Output of a DFT surrogate for possibly hypothetical materials (not calculations):

At the ML-HSE06 on a learned potential's paths level, In migration by the vacancy mechanism in In6IrO12 [R-3] (charge: 3, path: the easiest) shows a diffusion energy barrier of 1.84 eV.

According to ML-r²SCAN+rVV10 with HSE06 band edges, cubic SiGe(110) with a trigonal MgI2(0001) overlayer has a hole barrier from MgI2 into SiGe of -1.91 eV.

At the ML-DFT-r2SCAN level, PtAl2 in contact with c-BN(110) shows an interfacial energy per unit area (γ_int) of 3.51 J m-2.

At the ML-DFT-r2SCAN level, Ca3Ni on a-Al2O3 (remark: a learned potential made the glass) shows an unrelaxed work of adhesion of 2.52 J m-2.